Within ML-r2SCAN+rVV10, TlNbH₂Cl₈ (space group P2₁, #4) is found to have an effective mass of holes of 3.00 mₑ.
Within ML-HSE06 with spin-orbit coupling where it matters, averaged at 300 K, over all directions, Al3Bi2Cl5O5 (space group C2/m) is found to have a HSE06 mean hole effective mass mh* of 1.83 mₑ.
Hf-Ba-Si-O-N glass (cation ratio Hf:Ba:Si = 90:7:3, N/(N+O) = 0.09) was studied in ML-r2SCAN+rVV10 (remark: a learned potential made the glass), where its formation energy per atom equals -3.50 eV per atom.
In on the Mg site in MgZn₂O₃ (space group Imm2, #44) was studied in ML-HSE06 (remark: further charges may be stable), where its ε(+/0) − Ev equals 3.20 eV.
Within ML-HSE06, Sr₂Ca₂P₂O (space group I4/mmm, #139) is found to have a predicted energy gap of 1.88 eV.
Sb in contact with InAlP₂ (001) was studied in ML-r2SCAN, where its interface energy per unit area equals 0.57 J/m2.
Within ML-r2SCAN, a (0001) slab of Ti₂ZnC MAX phase is found to have a work function of 4.43 eV.
MgSc₄C₅ (space group I4/m, #87) was studied in ML-r2SCAN, quasi-harmonic to first order, where its r²SCAN orientation-averaged coefficient of linear thermal expansion at 300 K equals 8.2 ppm/°C.
Within ML-r2SCAN with hybrid band edges, a-Ga₀.₈Sb₀.₂O₁.₇ deposited on GaN (remark: a learned potential made the glass; this method failed a lab check) is found to have a ΔEc (insulator relative to the semiconductor) of -0.03 eV.
Within ML-HSE06, Rb2HfTi3O9 (space group P63/m) is found to have a predicted energy gap of 5.32 eV.
Within ML-r2SCAN+rVV10, C₁₉H₁₇NS₂ (space group P1̄, #2) is found to have a shear modulus μ of 4.82 GPa.
Within ML-r2SCAN, Y₃Nb₂Al₂N₃ (space group P4/m, #83) is found to have a mean linear CTE at 300 K of 7.6 ppm/°C.
Ba vacancy (Vac_Ba) diffusion in Ba₂Ge₇O₁₆ (space group R3̄, #148) (ion charge: 2, path: the easiest) was studied in ML-HSE06 on a learned potential's paths, where its migration barrier Em equals 1.55 eV.
Within ML-HSE06, MgH₂C₆O₄S (space group C2/c, #15) is found to have a clamped-ion dielectric permittivity ε(∞) of 2.97.
Within ML-r2SCAN, YPd₅Au₂ (space group I4/mmm, #139) is found to have a Drude plasma frequency of 3.95 eV.
Within ML-r2SCAN+rVV10, InGa2As3 (space group Cc) is found to have an effective mass of holes of 0.38 mₑ.
Within ML-r2SCAN+rVV10, the (110) surface of Bi2ZnZrO6 (space group Pba2) is found to have an ionization potential (IP) of 5.73 eV.
Within ML-r2SCAN, La₁₇Y₃Sn₉Ru₅ (space group P4/mcc, #124) is found to have a ΔHf of -0.68 eV per atom.
Ca₃AlGe₂Bi₃ (space group I4mm, #107) was studied in ML-r2SCAN+rVV10, where its predicted energy gap equals 0.00 eV.
Within ML-r2SCAN+rVV10, β-Co (111) deposited on SiC (110) [F4̄3m] (remark: this method failed a lab check) is found to have a work of interfacial separation of 3.65 J/m2.
Within ML-r2SCAN+rVV10, Cu₂Ru₃Te₄ (space group P4mm, #99) is found to have a predicted energy gap of 0.00 eV.
RuGa in contact with β-Ga₂O₃ (100) was studied in ML-r2SCAN, where its interface energy per unit area equals 1.44 J/m2.
TaWOx glass (Ta:W = 63:37) was studied in ML-r2SCAN+rVV10 (remark: a learned potential made the glass), where its dens. equals 6.52 g/cm3.
In0.25Ga0.75N/In0.0625Al0.9375N on In0.125Al0.875N(0001) was studied in ML-HSE06 + SOC (remark: this method failed a lab check), where its VBO (first layer relative to the second layer) equals 0.93 eV.
Within ML-HSE06 + SOC, the junction between MgS₁₋ₓSeₓ (x = 0.875) and InP grown on InP(110) (remark: this method failed a lab check) is found to have a CBO (second layer relative to the first layer) of -0.77 eV.
a CaF₂ (111)/Y₂SiO₅ (101̄) stack was studied in ML-r2SCAN+rVV10 with HSE06 band edges, where its VBO (film relative to the substrate) equals -2.28 eV.
Within ML-r2SCAN, a (101̄4) slab of MgSn(SO₄)₃ (space group R3c, #161) is found to have an ionization potential (IP) of 7.87 eV.
RhTe2 (space group Pa-3) was studied in ML-r2SCAN, where its shear modulus μ equals 49.0 GPa.
Ti₂N (101) (anti-rutile structure) with a Tl (0001) overlayer was studied in ML-r2SCAN+rVV10 (remark: this method failed a lab check), where its work of separation (WoS) equals 1.83 J/m2.
Within ML-r2SCAN, a W₃N electrode on a-HfO₂ (remark: a learned potential made the glass) is found to have an unrelaxed W_sep of 2.53 J/m2.
Fe on the Zr site in ordered Zr₀.₇₅Ti₀.₂₅O₂ (space group I4̄2m, #121) was studied in ML-r2SCAN with HSE06 band edges (remark: further charges may be stable), where its ε(0/-) − Ev equals 1.42 eV.
Within ML-r2SCAN, the (001) surface of Zr3Mg (space group Cmcm) is found to have a work function of 4.03 eV.